Estimates, from a fitted model

# ML-estimated band-gap energy [eV]; ML-estimated bulk modulus [GPa]; ML-estimated formation enthalpy [eV/at.]
H$_{3}$O$_{5}$Na$_{0.25}$Ag$_{0.75}$S: 4.5, 30.4, -1.21
Tl$_{0.9}$Ce$_{0.1}$InTe$_{2}$: 0.8, 21.6, -0.46
SGe$_{2}$ (#205): 1.0, 47.5, -0.21
Sc$_{2}$Ge$_{2}$O$_{7}$: 5.6, 159, -2.87
Dy1.85Y0.15O3: 5.2, 150, -3.88
CdSn10N14: 1.7, 165, 0.01
SnAuIn$_{3}$Se$_{7}$: 1.2, 34.9, -0.50
CuGa$_{0.85}$Al$_{0.15}$SSe: 2.2, 81, -0.69